## TlFe(CO3)2 in R-3, (01-12) surface plane, from the bulk band edges
ML-r2SCAN+U results
E_vac − E_VBM: 7.18 eV

## Zn2TiO4 in R3, (0001) surface, from the bulk band edges
ML-HSE results
E_vac − E_VBM: 7.58 eV

## ordered Mg0.5ZnCd0.5BeTe3 in P21, (101) surface plane, from the bulk band edges
ML-HSE results
E_vac − E_VBM: 5.77 eV

## Ag2ZnGeS4 in Pna21, (010) surface plane, from the bulk band edges
ML-HSE results
E_vac − E_VBM: 6.52 eV

## K2CrO4 in Pnma, (010) surface, from the bulk band edges
ML-r²SCAN results
E_vac − E_VBM: 6.91 eV

## ErCS in Pnma, (001) surface plane, from the bulk band edges
ML-r²SCAN results
remark: 4f levels left out
E_vac − E_VBM: 6.41 eV

## chromium(III) sulfate in R-3c, (10-14) surface plane, from the bulk band edges
ML-r²SCAN results
E_vac − E_VBM: 7.44 eV

## LiAlSn2(BO3)4 in R-3, (0001) surface plane, from the bulk band edges
ML-r²SCAN results
E_vac − E_VBM: 6.77 eV